formula & symmetry & system & theory & remark & result \\
\hline
CaBAu6F20 & C2 & - & ML-r2SCAN shifted to the HSE06 gap + spin-orbit coupling & - & refractive index at long wavelengths 2.03 \\
tetragonal MgIn2GeN4 & I-42m, #121 & germanium-site gallium & ML-r2SCAN, against HSE06's band edges & - & defect's deepest level, from the nearer band edge 0.435 eV \\
monoclinic AgBi2O3Br & P2_1/m, #11 & - & ML-r2SCAN+rVV10 & - & vibrational free energy (100 K) 33.0 meV/atom \\
tetragonal RbY(SeO4)2 & I-4, #82 & - & ML-r²SCAN & - & hole density of states mass 13.0 m_e \\
monoclinic Sr4Si2O7F2 & P2_1/c, #14 & oxygen self-interstitial, optimal growth conditions for forming the defect & ML-r2SCAN with HSE06 band edges & further charges may be stable & formation energy with Fermi level at valence band top (charge -1) 4.93 eV \\
monoclinic Cr2NiPd8 & C2/m, #12 & - & ML-r²SCAN & - & width of hyperbolic range 0.000 eV \\
hexagonal Na5Au3Hf4O12 & P-62m, #189 & T/K = 300 & ML-r²SCAN & - & lattice thermal conductivity 3.8 W/(m K) \\
tetragonal Zr11Ga7IrPt7Rh7 & I-4m2, #119 & - & ML-r²SCAN & - & states at the Fermi level 0.335 per eV per atom \\
hexagonal Sc5Pt6Zn & P-6, #174 & - & ML-r²SCAN & - & resistivity times mean free path along worst axis 19.6 ×10⁻¹⁶ Ω m² \\
Zn(0001) on GeO2(110) (rutile structure) & - & - & ML-r2SCAN+rVV10 & this method failed a lab check & work of adhesion (at most twice the metal's surface energy) 0.80 J/m² \\
monoclinic aluminum orthoniobate & P2/c, #13 & - & ML-r²SCAN & - & Young's modulus 251 GPa \\
orthorhombic Li6ZnGa7AgB7 & Cmcm, #63 & - & ML-r²SCAN & - & resistivity times mean free path along worst axis 103 ×10⁻¹⁶ Ω m² \\